1. orthorhombic Sm5Ir2 in No. 51: ML-r2SCAN ħω_p 1.90 eV
2. monoclinic Mg5Zn12Al2 in No. 12: ML-r2SCAN ħω_p 5.36 eV
3. orthorhombic NbPdPt6 in No. 69: ML-r2SCAN ħω_p 4.11 eV
4. Y2LiZr3 in R-3m: ML-r2SCAN ħω_p 2.87 eV
5. tetragonal ReRuAl in No. 99: ML-r2SCAN ħω_p 4.01 eV
6. trigonal Pd2AuSe3 in No. 164: ML-r2SCAN ħω_p 1.78 eV
7. triclinic Ta3Al6SiRh4O2 in No. 1: ML-r2SCAN ħω_p 2.58 eV
8. tetragonal Y5AuTe4 in No. 139: ML-r²SCAN+rVV10 ħω_p 2.77 eV
9. orthorhombic Sr2PdGe in No. 38: ML-r2SCAN ħω_p 2.82 eV
10. Pd13Sn2 in P-1: ML-r2SCAN ħω_p 3.97 eV
11. monoclinic Na2AuZn in No. 12: ML-r2SCAN ħω_p 5.24 eV
12. orthorhombic SrZn in No. 63: ML-r2SCAN ħω_p 4.29 eV
13. La2Pd3Ga9 in C2/c: ML-r2SCAN ħω_p 2.93 eV
14. tetragonal CaIr2Ga2 in No. 129: ML-r2SCAN ħω_p 3.77 eV
15. orthorhombic Y2Cu2Ga3 in No. 63: ML-r2SCAN ħω_p 3.32 eV
16. Nd3ZrCo11P8 in Fm-3m: ML-r2SCAN ħω_p 2.09 eV